Estimates, from a fitted model

Columns: ML-estimated longitudinal sound velocity [km/s]; ML-estimated volume per atom [Å³]
CdGeN2, 6.3 13.06
InCl<sub>3</sub>, 2.8 26.5
CuGaSeO, 4.3 15.97
Cr<sub>2</sub>O, 6.9 10.61
PdMo<sub>4</sub>Hf, 5.2 16.44
Cd<sub>1.6</sub>Mg<sub>0.4</sub>Si<sub>0.44</sub>Sn<sub>0.55</sub>Bi<sub>0.01</sub>, 3.7 23.7
ordered Sn<sub>0.25</sub>Si<sub>0.75</sub>Rh, 5.8 14.18
HfNi0.91Co0.09Sb, 4.5 17.67